| Formula | Symmetry | System | Functional | Remark | Result |
|---|---|---|---|---|---|
| NbO_x-inserted amorphous SiO₂/HfO₂ | - | - | ML-r²SCAN | a learned potential made the glass; this method failed a lab check; the HfO2 is largely crystalline | Vth shift -0.238 V |
| Mg₂CdGe₃P₆ | Cmc2₁ | (310)-oriented surface | ML-r²SCAN | - | specific surface energy 0.75 J/m^2 |
| BaPbN2O6 | Cm | - | ML-G0W0 with spin-orbit coupling | - | predicted energy gap 5.56 eV |
| NiZn₂ | Pnma | - | ML-r2SCAN, quasi-harmonic to first order | - | mean linear thermal expansion coefficient at 300 K from r2SCAN 16.6 ×10⁻⁶ K⁻¹ |
| crystalline W3Y on amorphous ZrO2 with 7 O/nm² between them | - | - | ML-r²SCAN | a learned potential made the glass; this method failed a lab check | gate electrode EWF 3.59 eV |
| Hf(101̄1) grown on InGaP₂(112) [zincblende (110)] | - | - | ML-r2SCAN+rVV10 | this method failed a lab check | work of interfacial separation 2.92 J/m^2 |
| ZnPtF₆(011̄2) covered by rhombohedral BaTiO₃(112̄0) | - | - | ML-r2SCAN+rVV10 with HSE06 band edges | - | barrier height for holes going from BaTiO₃ to ZnPtF₆ 1.16 eV |
| ZrWSi₂ | Amm2 | - | ML-r²SCAN | - | formation energy per atom -0.51 eV atom⁻¹ |
| SrHfN₂ | P4/nmm | Dy incorporated on the Sr sublattice | ML-HSE | further charges may be stable; 4f levels left out | (1+/0) level relative to the valence band maximum 2.55 eV |
| La₈P₃Se₄S | R3̄m | - | ML-r2SCAN+rVV10 | - | plasma frequency 3.61 eV |
| HoCuOS | Pmmn | - | ML-r²SCAN | - | rigidity modulus 42.5 GPa |
| Ta₄CN | P3̄m1 | - | ML-GGA-PBEsol | - | formation energy per atom -0.79 eV atom⁻¹ |
| Ta3Cu on amorphous HfO2 | - | - | ML-r²SCAN | a learned potential made the glass; this method failed a lab check | gate electrode EWF 3.79 eV |
| amorphous 42.9Y₂O₃-25.2La₂O₃-31.9ZrO₂ (mol%) | - | - | ML-r2SCAN+rVV10 | a learned potential made the glass | ρ 5.53 g/cm3 |
| boron orthophosphate | I4̄ | N incorporated on the O sublattice, at the chemical potential limit most favorable to the defect | ML-r2SCAN with HSE06 band edges | further charges may be stable | formation energy with the Fermi level at midgap 1.82 eV |
| interface between Ba₀.₆Hf₀.₄O₁.₄ and 4H-SiC | - | - | ML-r2SCAN with hybrid band edges | a learned potential made the glass; this method failed a lab check | CBO (Ba₀.₆Hf₀.₄O₁.₄ relative to 4H-SiC) 0.16 eV |